Surrogate-model predictions

A Fe substitutional on Ga neighboring a Re substitutional on Ga in 3C-gallium monophosphide was studied in surrogate HSE06, where its E_bind for Fe(Ga)⁻ + Re(Ga)⁰ ⇌ (Fe(Ga)–Re(Ga))⁻ (positive = bound) equals 0.19 eV.
Within ML-HSE06, a Sb substitutional on Sn neighboring a Ti substitutional on Sn in rutile tin(IV) oxide is found to have an E_bind for Sb(Sn)⁺ + Ti(Sn)⁺ ⇌ (Sb(Sn)–Ti(Sn))²⁺ (positive = bound) of -0.19 eV.
A C substitutional on Si neighboring a Li interstitial defect in zinc-blende SiGe (an ordered alloy) was studied in ML-predicted HSE06, where its E_bind for neutral defects (positive = bound) equals -0.06 eV.
A Ba substitutional on Si neighboring a Te substitutional on N in β-trisilicon tetranitride was studied in ML-estimated HSE06, where its E_bind for Ba(Si)⁺ + Te(N)²⁺ ⇌ (Ba(Si)–Te(N))³⁺ (positive = bound) equals 2.7 eV.
An Al substitutional on Hf neighboring a B substitutional on Hf in baddeleyite-type hafnium(IV) oxide was studied in ML-estimated HSE06, where its E_bind for Al(Hf)⁻ + B(Hf)⁻ ⇌ (Al(Hf)–B(Hf))²⁻ (positive = bound) equals 0.32 eV.
A C substitutional on Se neighboring a Cr interstitial defect in sphalerite zinc monoselenide was studied in ML-HSE06, where its E_bind for neutral defects (positive = bound) equals 3.06 eV.
A Sn substitutional on Ga neighboring an Y substitutional on Ga in hexagonal gallium mononitride was studied in estimated HSE06, where its E_bind for E_F = E_v + E_g/2 (positive = bound) equals -0.03 eV.
A F substitutional on O neighboring a S substitutional on O in bixbyite diindium trioxide was studied in ML-estimated HSE06, where its E_bind for F(O)⁺ + S(O)⁰ ⇌ (F(O)–S(O))⁺ (positive = bound) equals 0.17 eV.